## gallium nitride with an amorphous Ti0.8Sm0.2O1.9 overlayer
ML-r2SCAN with hybrid band edges results
remark: a learned potential made the glass; this method failed a lab check; 4f levels left out
conduction band discontinuity (barrier for electrons): 0.76 eV